# Learned estimates of DFT results for possibly hypothetical materials

When P-3m1 Cs2PtC2(10-10) on P21/m ZrSe3(001) is calculated with ML-r2SCAN+rVV10, the shortest distance across is 3.61 Å. We ran ML-r2SCAN with HSE06's shift on a-Ca-Nb-O (cation ratio Ca:Nb = 70:30) (remark: a learned potential made the glass; this method failed a lab check) and found that its refractive index at 633 nm is 1.921.